| crystal | symmetry | functional | remark | result |
|---|---|---|---|---|
| Cu10Si2Sb2Te4As3 | Pmm2, #25 | ML-r²SCAN | - | resistivity at 300 K 28.5 μΩ cm |
| Li2CdSnS4 | Pmn2_1, #31 | ML-DD-RSH-CAM with spin-orbit coupling | - | estimated band gap 3.91 eV |
| SrNi4P3 | P4/mmm, #123 | ML-r²SCAN | - | bulk modulus 101 GPa |
| MnV2Te2O10 | P-1, #2 | ML-r²SCAN | - | hole mass 8.5 m_e |
| MgSnAs | Imm2, #44 | ML-HSE06 | - | estimated band gap 0.00 eV |
| TiS2/single-layer ZrS2 | - | ML-r²SCAN+rVV10 with HSE06 band edges | this method failed a lab check | electron barrier 0.86 eV |
| SrZr0.25Sn0.75O3/AgNbO3 heterostructure grown on SrTiO3(001) | - | an ML model of a dielectric-dependent hybrid with spin–orbit coupling | this method failed a lab check | electron barrier from the first layer into the second -2.11 eV |
| amorphous Sb8Ge9Te81Se2 | - | ML-r²SCAN with HSE06's shift | a learned potential made the glass; this method failed a lab check | estimated Tauc gap 0.53 eV |